Estimates, from a fitted model

Columns: ML-estimated room-temperature thermal conductivity [W m⁻¹ K⁻¹]; ML-estimated melting point T_m [K]; ML-estimated bulk modulus B [GPa]; ML-estimated elastic modulus E [GPa]; ML-estimated formation energy [eV/atom]
Ca4FeB3S10: 1.72 1200 52 58 -1.38
Ag₂As₂SSe₅: 0.465 650 23.8 28.6 -0.12
cubic Al₀.₆In₀.₄As (F4̄3m): 7.7 1400 70 90 -0.47
PtBa₄S₆: 1.05 1600 49.6 60 -1.83
HfAg2Te3: 0.484 1200 36.7 43.4 -0.53
Ge₀.₁Ca₀.₉Te: 1.60 1700 41.3 61 -1.65
rhombohedral ZrMnSe₃ (R3̄): 1.79 1500 44.1 59 -1.25
BeSiP2: 65 2000 105 175 -0.50
SFeK: 3.18 1200 28.7 39.0 -0.86
Tm₃Na₅SiAs₆: 1.57 1400 44.7 65 -0.91
GaAs₀.₅₉P₀.₄₁: 17.6 1400 80 123 -0.47
Sr2HoCd4Sb5: 0.96 1300 43.0 56 -0.65
Sc₁.₆₇Dy₀.₃₃Si₂O₇: 5.3 2000 170 203 -3.54
orthorhombic CrPRu (Pnma): 9.5 1800 195 277 -0.57
triclinic LaH₄Br₃O₁₁ (P1̄): 1.22 600 30.0 38.3 -0.78
Tl4SiS4: 0.433 750 20.0 19.3 -0.56